{"formula": "crystalline TiIrC2/a-Al2O3 gate stack", "xc": "ML-r²SCAN", "remark": "a learned potential made the glass; this method failed a lab check", "WF_eff [eV]": 4.5}
{"formula": "In/a-Al2O3 gate stack", "xc": "ML-r²SCAN", "remark": "a learned potential made the glass; this method failed a lab check", "WF_eff [eV]": 3.9}